Task: estimate the ML-r²SCAN+rVV10 result for P63/mmc Be(0001) on F-43m ErAuSn(110) (remark: this method failed a lab check).
Answer: work of separation 2.27 J/m²

Q: What does ML-HSE06 + spin-orbit coupling give for the In0.375Ga0.625As/AlAs0.625P0.375 heterojunction on a (001) AlAs substrate (remark: this method failed a lab check)?
A: The valence band lineup (In0.375Ga0.625As measured from AlAs0.625P0.375) is 0.82 eV.

Q: What does ML-HSEsol give for CaThP2 (No. 166) (remark: without LO-TO splitting)?
A: The ω_max(Γ) is 300 cm⁻¹.

Q: What does ML-r²SCAN+U give for Ba2CuMoO6 (No. 36)?
A: The E_f is -2.37 eV per atom.

Task: estimate the ML-r²SCAN+rVV10 with HSE06 band edges result for rhombohedral CrBr3 (0001)/trigonal MgAl2C2 (0001), lattice match 2.
Answer: valence band lineup (CrBr3 measured from MgAl2C2) -1.97 eV

Q: What does ML-r²SCAN on a learned potential's paths give for B_i migration in Pr3VB7 (No. 63) (path: the easiest)?
A: The migration barrier is 0.57 eV.

Q: What does ML-r²SCAN+rVV10 give for Rb3Au3Al2 (No. 166) (at 300 K)?
A: The isotopically pure κ_ph is 0.43 W/m-K.

Task: estimate the ML-r²SCAN+rVV10 result for a rhombohedral BaTiF6 (10-10)/orthorhombic Si2N2O (010) junction (remark: this method failed a lab check).
Answer: work of separation 1.19 J/m²

Task: estimate the ML-HSE06 result for CaSn2SO2 (I4/m).
Answer: estimated E_g 1.79 eV

Q: What does ML-HSE06 give for Nd(CH3ON)2(HCO2)3 (No. 1) (remark: 4f levels left out)?
A: The estimated E_g is 5.96 eV.

Q: What does ML-r2SCAN give for Sr3HoMg2TaO9 (No. 31) (at 300 K)?
A: The isotopically pure κ_ph is 2.70 W/m-K.

Q: What does ML-r2SCAN give for MgAl2SnO6 (No. 33)?
A: The electron band mass is 0.38 m_e.